{"compound": "NiGeO3 (0001)", "space_group": "#148", "method": "ML-DFT-r2SCAN", "ionization energy [eV]": 5.37}